- Ba2ZnRh4Ge3 (C2/c): ML-r2SCAN bulk modulus B 89 GPa
- Pna21 BeSiN2(010) on P2/c InTaO4(010): ML-r2SCAN+rVV10 with HSE06 band edges valence-band edge of BeSiN2 above that of InTaO4 1.5 eV
- rhombohedral Au4Sb3 (R-3m): ML-r2SCAN formation energy 0.0 eV per atom
- C2/m CuAl(10-1) on Fm-3m SrF2(111): ML-r2SCAN+rVV10 (remark: this method failed a lab check) interface separation energy 0.7 J/m²
- amorphous SiO2/HfO2 with a mixed-oxide dipole layer (75% Be, 25% Sr): ML-r2SCAN (remark: a learned potential made the glass; this method failed a lab check; the HfO2 is largely crystalline) ΔVt -0.31 V
- tetragonal Cu3Te2S (P4/nmm): ML-HSE06 predicted bandgap 0.0 eV
- rhombohedral In2LiBa (R-3m): ML-r2SCAN bulk modulus B 29 GPa
- VTe2–1L Bi2Se3 interface: ML-r2SCAN+rVV10 with HSE06 band edges (remark: this method failed a lab check) barrier height ΦBn -0.4 eV
- LaNi4Si4 (I4/m), (110) surface: ML-r2SCAN work function Φ 2.8 eV
- interface between Mg5Ga2 and ZnO(000-1): ML-r2SCAN interfacial energy γ -3.9 J/m²
- RuFe(100) [P213]/tetragonal BaHfN2(001): ML-r2SCAN+rVV10 (remark: this method failed a lab check) interface separation energy 1.7 J/m²
- triclinic Al2Nd4SrSi2Se3O11 (P-1): ML-r2SCANh (remark: 4f levels left out) predicted bandgap 3.6 eV
- amorphous Co0.49Hf0.26Al0.22Sc0.03: ML-r2SCAN (remark: a learned potential made the glass) energy of formation ΔEf -0.2 eV per atom
- Pb3Co deposited on a-Al2O3, interfacial oxygen 7 nm⁻²: ML-r2SCAN (remark: a learned potential made the glass) unrelaxed work of adhesion 1.9 J/m²
- La6InGa5 (Immm): ML-r2SCAN bulk modulus B 54 GPa
- orthorhombic Ag4Sc2Ca3 (Cmmm): ML-r2SCAN ħω_p 3.1 eV